Estimates for ideal, clean interfaces

formula & functional & remark & interfacial work of separation [J/m²] \\
\hline
Pm-3n Cr3Si(110) on I-42d CuInS2(110) & ML-r2SCAN+rVV10 & this method failed a lab check: work of separation & 2.9 \\